Estimated by a model fitted to DFT

Crystal & Functional & Remark & Work of separation [J/m²] \\
\hline
SnSb2Te4 (0001) grown on monoclinic HfZrO4 (001) [ferroelectric hafnia (100)] & estimated r2SCAN+rVV10 & - & 0.3 \\
Cu (110) grown on AlInN2 (110) [wurtzite (10-10)] & estimated r2SCAN+rVV10 & this method failed a lab check: work of separation & 2.1 \\
β-Co (111) grown on CrBr3 (0001) & estimated r2SCAN+rVV10 & this method failed a lab check: work of separation & 0.4 \\
Sr2Si (100) grown on KLaTe2 (10-14) & estimated r2SCAN+rVV10 & - & 0.7 \\
Co2Si (101) grown on Th (100) & estimated r2SCAN+rVV10 & - & 4 \\
Im-3m Na(110) on Cmmm Ta5B6(010) & estimated r2SCAN+rVV10 & - & 1.8 \\
F-43m ScPdSb(110) on Fd-3m La2Hf2O7(110) & estimated r2SCAN+rVV10 & - & 1 \\
CoGe (100) grown on YOF (01-12) & estimated r2SCAN+rVV10 & this method failed a lab check: work of separation & 0.9 \\
LaPd3 (111) grown on Co2AlSi2 (0001) & estimated r2SCAN+rVV10 & - & 3 \\
Ru5Si3 (010) grown on RuB2 (110) & estimated r2SCAN+rVV10 & - & 4.6 \\
hexagonal NbN (10-10) grown on Bi2Te3 (0001) & estimated r2SCAN+rVV10 & this method failed a lab check: work of separation & 0.3 \\
Pm-3m FeRh(110) on P63/mmc SrCuAs(0001) & estimated r2SCAN+rVV10 & this method failed a lab check: work of separation & 1.1 \\